Learned estimates of DFT results for materials that may not exist.

crystal  space group  method  modulus of elasticity in shear [GPa]
Ti<sub>3</sub>Si<sub>2</sub>Ge  Cmmm, no. 65  ML-r²SCAN  83
HoNiSn  P-62m, no. 189  ML-r²SCAN  59